Rough figures, taken from calculations and perturbed at random

{"compound": "4H-SiC", "space_group": "P63mc", "system": "O on C's site next to a vacancy of Si", "method": "approximate HSE06 hybrid DFT", "remark": "v_Si(-4) may not be converged; v_Si can rearrange into a lower defect", "binding energy for E_F at the CBM (energy cost of separating the pair) [eV]": 4.33}
{"compound": "alpha-Al2O3", "space_group": "R-3c", "system": "F on O's site next to Hf on Al's site", "method": "approximate HSE06 hybrid DFT", "binding energy for F_O[+] + Hf_Al[-] → (F_O–Hf_Al)[0] (energy cost of separating the pair) [eV]": 1.61}
{"compound": "ZB GaAs", "system": "substitutional B impurity at the Ga site neighboring a substitutional O impurity at the As site (B_Ga–O_As)", "method": "approximate HSE06 hybrid DFT", "remark": "B_Ga–O_As(-3) has rearranged away from the named sites; the host may rearrange around O_As(-1)", "binding energy for B_Ga[0] + O_As[-] + 2 e⁻ → (B_Ga–O_As)[3-] (energy cost of separating the pair) [eV]": 1.49}
{"compound": "β-Ga2O3", "space_group": "C2/m", "system": "C on O's site next to interstitial Li", "method": "approximate HSE06 hybrid DFT", "remark": "the host may rearrange around C_O–Li_i(+4)", "binding energy for C_O[3+] + Li_i[+] → (C_O–Li_i)[4+] (energy cost of separating the pair) [eV]": -1.22}